# A fitted model's guesses for materials that may not exist

[ML-DFT-r2SCAN] MgSiN2 in I-42d, at 300 K: four-phonon percentage of the total scattering rate of heat-carrying phonons = 2.05